Estimates from a network trained on simulations for real and hypothetical materials (not simulated directly)

With ML-r2SCAN+rVV10, we obtain for Im-3m Nb(100) on Fm-3m Li3Sb(100) (remark: this method failed a lab check) a work of separation of 1.69 J/m². With ML-r²SCAN, we obtain for a neutral vacant Si site in iron monosilicide (FeSi) in P2₁3 (silicon-rich environment) a formation energy of 2.27 eV. With ML-r²SCAN, we obtain for Zn₇Al₃ in C2/m an estimated band gap of 0.00 eV. Calculations on the (21-1) surface of BeGeN₂ in P2₁/m (from the bulk band edges) with ML-r²SCAN yield an ionization energy of 6.33 eV. With ML-HSEsol, we obtain for Mg₂Zn₂TeSe₃ in C2 an electronic permittivity of 5.37. With ML-r²SCAN, we obtain for Fe3CuS4 in Immm a shear modulus of 26.3 GPa. Calculations on the In₀.₃₁₂₅Ga₀.₆₈₇₅As/InP interface, (001) orientation, at the in-plane lattice constant of GaAs with ML-HSE06+SOC (remark: this method failed a lab check) yield an electron barrier from the first layer into the second of 0.15 eV. Calculations on Ba8O5(SbO4)2 in C2/m with ML-r²SCAN yield a formation energy of -2.59 eV/atom.